crystal & method & remark & result \\
\hline
BaSn₀.₂₅Hf₀.₇₅O₃/LaSc₀.₇₅Al₀.₂₅O₃ heterojunction, strained to PrScO₃ (001) & an ML model of a dielectric-dependent hybrid with spin–orbit coupling & this method failed a lab check & Ec(LaAl₀.₂₅Sc₀.₇₅O₃) - Ec(BaHf₀.₇₅Sn₀.₂₅O₃) 0.50 eV \\
NaSbO₃/Sr₀.₅Ba₀.₅ZrO₃ heterojunction, strained to LaScO₃ (001) & an ML model of a dielectric-dependent hybrid with spin–orbit coupling & this method failed a lab check & Ec(Ba₀.₅Sr₀.₅ZrO₃) - Ec(NaSbO₃) 2.98 eV \\
LaSc₀.₅Al₀.₅O₃/BiLu₀.₅Al₀.₅O₃ heterojunction, strained to NaTaO₃ (001) & an ML model of a dielectric-dependent hybrid with spin–orbit coupling & this method failed a lab check & Ec(BiAl₀.₅Lu₀.₅O₃) - Ec(LaAl₀.₅Sc₀.₅O₃) -2.27 eV \\
NaSbO₃/CaSnO₃ heterojunction, strained to KTaO₃ (001) & an ML model of a dielectric-dependent hybrid with spin–orbit coupling & this method failed a lab check & Ec(CaSnO₃) - Ec(NaSbO₃) 1.85 eV \\
KNbO₃/SrSn₀.₇₅Hf₀.₂₅O₃ heterojunction, strained to SrZrO₃ (001) & an ML model of a dielectric-dependent hybrid with spin–orbit coupling & this method failed a lab check & Ec(SrHf₀.₂₅Sn₀.₇₅O₃) - Ec(KNbO₃) 1.62 eV \\
CaZr0.5Hf0.5O3/PbSnO3 on BaTi0.25Ge0.75O3(001) & an ML model of a dielectric-dependent hybrid with spin–orbit coupling & this method failed a lab check & Ec(PbSnO₃) - Ec(CaZr₀.₅Hf₀.₅O₃) -2.32 eV \\
Y₀.₅La₀.₅ScO₃/Pb₀.₅Ba₀.₅SnO₃ heterojunction, strained to NdScO₃ (001) & an ML model of a dielectric-dependent hybrid with spin–orbit coupling & this method failed a lab check & Ec(Ba₀.₅Pb₀.₅SnO₃) - Ec(La₀.₅Y₀.₅ScO₃) -3.08 eV \\
AgNbO₃/LaScO₃ heterojunction, strained to SrTiO₃ (001) & an ML model of a dielectric-dependent hybrid with spin–orbit coupling & this method failed a lab check & Ec(LaScO₃) - Ec(AgNbO₃) 3.20 eV \\